the (112) orthorhombic GePaRh surface [Pnma] was studied in ML-DFT-r2SCAN, where its E_surf equals 1.49 J/m^2.